These calculated values have been blurred a little, so none is exact.

We consider the (Zn_Al + Y_Al) complex in alpha-Al2O3 (R-3c), for which the approximate DFT-HSE06 binding energy (positive if they attract) (Fermi level at the valence band's top) is about 0.0 eV.
With approximate DFT-HSE06, the metastable transition level above valence band (+1/0) for the (Si_Al + Ge_Al) complex in wurtzite AlN (P63mc) is about 4.44 eV.
Modelling the (Si_Al + Cl_O) complex in alpha-Al2O3 (remark: Cl_O–Si_Al(-2) has rearranged away from the named sites; the host may rearrange around Cl_O–Si_Al(-2); the host may rearrange around Cl_O(-1); some electrons of Si_Al(-3) may be the host's own) with approximate DFT-HSE06, one finds that the binding energy (positive if they attract) (Fermi level at the conduction band's bottom) is 1.8 eV.
At the approximate PBE0 level, the binding energy (positive if they attract) (Li_Ga(+1) + Zn_Ga(0) → Li_Ga–Zn_Ga(+1)) for the (Zn_Ga + Li_Ga) complex in monoclinic Ga2O3 (remark: the host may rearrange around Li_Ga–Zn_Ga(+1)) is 1.1 eV.
Within the approximate DFT-r2SCAN approximation, the migration barrier (in all three dimensions) for diffusion of Ir-site Ag via Ir vacancies in fcc Ir takes the value about 3.0 eV.
For a system consisting of the PdGa/GaAs(110) contact (remark: this method failed its lab check), the approximate r²SCAN with HSE06 band edges electron barrier is about 0.69 eV.
Note on cubic Cs2TeCl6(110) deposited on orthorhombic Sc2Se3(001): conduction offset (film less substrate) with approximate r²SCAN+rVV10 with HSE06 band edges is -0.98 eV.
Turning to the (Ta_Zr + Al_Zr) complex in baddeleyite (ZrO2), the approximate DFT-HSE06 transition level above valence band (0/-1) amounts to 5.30 eV.
With approximate DFT-r2SCAN, the shift of the band offsets (InAs less GaSb) for N in place of Sb at the interface of InAs on GaSb(001) (0.66×10¹⁴ per cm²) is about 0.06 eV.
For Al on Si's site next to interstitial Li in alpha-quartz SiO2 (P3221), the transition level above valence band (+1/0) at the approximate PBE0 level of theory is 0.68 eV.
The approximate HSE06 + SOC shift of the electron barrier for Sb in a void of the film (site 2, with 4 Zr and 5 Si as neighbours) at a contact of amorphous Zr0.50Si0.50 on Si, sample 2 is -0.04 eV.
In this work, the binding energy (positive if they attract) (Al_Hf(-1) + N_O(+3) → Al_Hf–N_O(+2)) for Al on Hf's site next to N on O's site in monoclinic HfO2 (P21/c) (remark: the host may rearrange around N_O(+3)) at the approximate DFT-r2SCAN level is about 2.99 eV.
For reference, the approximate DFT-HSE06 binding energy (positive if they attract) (between neutral defects) for the (Li_Al + Li_Al) complex in 2H-AlN (remark: the host may rearrange around Li_Al–Li_Al(0); Li_Al–Li_Al can rearrange into a lower defect) is 0.93 eV.
